About these data: all values are estimated by a machine-learned model of the named method and are neither calculated nor measured. Some random noise has been added.

The short answer is that the surrogate HSE binding energy (positive if they attract) (between neutral defects) for the Pd_{Si}-Ni_{Si} complex in Si is 0.79 eV.
Going by surrogate HSE, the pair binding energy (positive if bound) for neutral defects for a vacancy of Hf next to interstitial Li in monoclinic HfO2 (P21/c) should be 6.0 eV.
Turning to the vacancy-centred As2V cluster in α-germanium after capturing nitrogen at an interstitial site, the surrogate HSE attachment energy (one extra neutral interstitial joining a neutral cluster, positive if bound) amounts to about 2.1 eV.
For the energy of segregation (dopant at the optimal interface site minus dopant in the semiconductor) of selenium at a site normally held by Si in the interfacial region of HfIr$_3$ (relaxed from COD 1522740)/Si(111) (remark: an idealized interface), surrogate r²SCAN yields -2.51 eV.
In surrogate HSE, the association energy for neutral defects (energy released on pairing) associated with the Pd_Si-Ta_i associate in zinc-blende Si0.5Ge0.5 (an ordered alloy) is 1.9 eV.
The surrogate HSE functional places the binding energy (positive if they attract) (between neutral defects) for the Vac_Ga–Taᵢ center in GaSb-I at 2.12 eV.
Going by surrogate r²SCAN, the film-substrate work of separation (including relaxation, with the impurity remaining on the surface where it is more stable) for the Rh(111)/Li$_2$CO$_3$(001) (zabuyelite type) boundary decorated with fluorine at 4.9 atoms per nm² (remark: not checked against measurements) should be 0.2 J m⁻².
Checked the surrogate HSE total neutral-cluster binding energy for a vacant site bordered by three Al and one As in substitutional positions in diamond cubic Si and got 5.0 eV.
Entry for the B_i-W_Ga associate in cubic GaAs: surrogate HSE binding energy of the complex (> 0 is attractive) for neutral defects = 1.7 eV.
Turning to the Nb-Ca pair (NbSi–CaSi) in diamond cubic Si (No. 227), the surrogate HSE Eb (positive if bound) for neutral defects amounts to 3.89 eV.
Property: pairing energy for neutral defects (positive if bound); system: a pair made of interstitial Fe and Sr incorporated on the Si sublattice in zinc blende SiGe (F-43m, ordered alloy); surrogate HSE value: 2.20 eV.
This section concerns Co(0001) on SiO$_2$(101) (α-cristobalite structure) with 8.6 atoms/nm² of carbon between them (remark: not checked against measurements), whose relaxed work of separation (impurity left on the energetically preferred surface) in surrogate r²SCAN is about 0.28 J m⁻².
What does surrogate r²SCAN give for the dopant segregation energy (best interface site relative to the semiconductor interior, negative if the interface is preferred) of a substitutional bismuth atom at the SiGe(110) face beneath a layer of CoSi (remark: an idealized interface)? -0.9 eV.
